compound; functional; remark; n-type barrier height [eV]
AlGa₃N₄(010) [wurtzite (11-20)] contacted by TiRu(100); ML-r2SCAN+rVV10 with HSE06 band edges; this method failed a lab check; 1.34
Ge(100) contacted by Ru₅Si₃(010); ML-r2SCAN+rVV10 with HSE06 band edges; this method failed a lab check; 0.61
P4/mmm TiAl(110) on P-3m1 SrMg2N2(0001); ML-r2SCAN+rVV10 with HSE06 band edges; this method failed a lab check; 1.16
Sr₃BiN(110) contacted by monoclinic MoTe₂(001), coincidence cell 2; ML-r2SCAN+rVV10 with HSE06 band edges; this method failed a lab check; 0.83
LaCuOSe(101) contacted by TaAs(001), coincidence cell 3; ML-r2SCAN+rVV10 with HSE06 band edges; this method failed a lab check; 1.09
Te(10-10) contacted by CuMnAs(001); ML-r2SCAN+rVV10 with HSE06 band edges; this method failed a lab check; 0.28
CuGaSe₂(101) contacted by Al(100); ML-r2SCAN+rVV10 with HSE06 band edges; this method failed a lab check; 0.43
Bi₂O₂Se(101) contacted by Pt(111); ML-r2SCAN+rVV10 with HSE06 band edges; this method failed a lab check; -0.02
AlGaAs₂(001) [zincblende (100)] contacted by Ta₂C(01-11); ML-r2SCAN+rVV10 with HSE06 band edges; this method failed a lab check; 0.88
P42/mnm IrO2(100) on Ibam SiSe2(010); ML-r2SCAN+rVV10 with HSE06 band edges; this method failed a lab check; 1.71
Im-3m Cr(110) on R-3c InF3(10-14), fit 2; ML-r2SCAN+rVV10 with HSE06 band edges; this method failed a lab check; 0.63
YAlO₃(001) contacted by tetragonal YSi₂(001), coincidence cell 2; ML-r2SCAN+rVV10 with HSE06 band edges; this method failed a lab check; 3.05
C2/m TiO(001) on P212121 As2O5(101); ML-r2SCAN+rVV10 with HSE06 band edges; this method failed a lab check; 0.15
Cu₂MgSiSe₄(010) contacted by Al(100); ML-r2SCAN+rVV10 with HSE06 band edges; this method failed a lab check; 0.84
C2/m CuAl(10-1) on Fdd2 Au2O3(010); ML-r2SCAN+rVV10 with HSE06 band edges; this method failed a lab check; 1.10
Y₂SiO₅(20-1) contacted by Cr₅B₃(101), coincidence cell 3; ML-r2SCAN+rVV10 with HSE06 band edges; this method failed a lab check; 2.15